Approximate values: calculated results with some random noise added.

The predicted segregation energy E_seg from the Si0.75Ge0.25 interior for S in place of Ge or Si at the interface of Si0.75Ge0.25 on Si(110) (0.6×10¹⁴ per cm²) (remark: the alloy is an ordered stand-in), using approximate DFT (r2SCAN), is 0.02 eV.
The short answer is that the approximate hybrid DFT (HSE06) pair binding energy for neutral pair from neutral constituents (positive if bound) for the O-Sn pair (O_i–Sn_Ga) in monoclinic gallium oxide is about 1.55 eV.
Turning to Ca3PN (110) [Pm-3m] contacted by NbRh3 (110) [Pm-3m] (remark: this method failed a lab check: a barrier's change between two metals on one substrate), the approximate r2SCAN+rVV10 with HSE06 band edges n-type barrier height amounts to 0.50 eV.
What does approximate hybrid DFT (HSE06) give for the metastable (+2/+1) double donor level above the valence band of the vacancy-Mg pair (V_Al–Mg_Al) in wurtzite aluminum nitride (remark: Mg_Al–v_Al(+2) can rearrange into a lower defect; the host may rearrange around Mg_Al–v_Al(+2); Mg_Al–v_Al can rearrange into a lower defect)? 0.62 eV.
When N in place of As at the interface of Al0.25Ga0.75As on GaAs(001) (1.56×10¹⁴ per cm²) is treated with approximate DFT (r2SCAN), the site energy w.r.t. the main interface site (substituting for As, 4th GaAs atomic layer) is about 0.34 eV.
The approximate r2SCAN+rVV10 with HSE06 band edges number for the barrier height for electrons going from the substrate to the film of the LaSeF (10-10) [P6_3/mmc]/KNdS2 (10-14) [R-3m] interface (remark: 4f levels left out) is about -0.25 eV.
For an interstitial O atom (O_i) in beta-silicon nitride (P6_3/m) (remark: the host may rearrange around O_i(-2)), we find the approximate hybrid DFT (HSE06) metastable (-1/-2) double acceptor level below the conduction band to be about 3.57 eV.
The predicted n-type barrier height for Si (110) contacted by NiSi, with segregated As (remark: this method failed its lab check), using approximate r2SCAN with HSE06 band edges, is about 0.43 eV.
The value we adopt for the approximate DFT (r2SCAN) segregation energy from bulk Ge of O in an interfacial interstitial site of the Si0.5Ge0.5/Ge(001) heterostructure (at a coverage of 0.78 × 10¹⁴ atoms cm⁻²) (remark: the alloy is an ordered stand-in) is about -1.93 eV.
Method: approximate r2SCAN+rVV10 with HSE06 band edges; property: barrier height for holes going from the film to the substrate; structure: the K2HgO2 (001) [I4/mmm]/Si (100) [Fd-3m] interface; value: about -0.1 eV.
The approximate r2SCAN+rVV10 value of the work of separation for a HfS2 (0001) [P-3m1]/MoS2 (0001) [P6_3/mmc] stack is about 0.51 J/m2.
In approximate DFT (r2SCAN), the ΔE (interstitial in Si bulk minus main interface site) associated with Cl in an interfacial interstitial site of the Si0.5Ge0.5/Si(001) heterostructure (at a coverage of 1.69 × 10¹⁴ atoms cm⁻²) (remark: the alloy is an ordered stand-in) is 0.13 eV.
For the migration barrier for 3D diffusion of diffusion of the Be_In-V_In complex in cubic In2O3 (indium oxide) (Ia-3, bixbyite, -4 charge state) (remark: The guest and the vacancy have formal charges of one sign, so they may repel, and be kept together only by the definition), approximate hybrid DFT (HSE06) yields about 1.7 eV.
We consider the vacancy-Ca pair (V_Ga–Ca_Ga) in wurtzite gallium nitride (remark: the host may rearrange around Ca_Ga–v_Ga(-1); Ca_Ga–v_Ga can rearrange into a lower defect), for which the approximate DFT (r2SCAN) metastable (-1/-2) double acceptor level above the valence band is about 1.45 eV.
Turning to an Y6WO12 (11-20) [R-3]/PdSe2 (001) [Pbca] stack, the approximate r2SCAN+rVV10 work of separation amounts to about 0.76 J/m2.
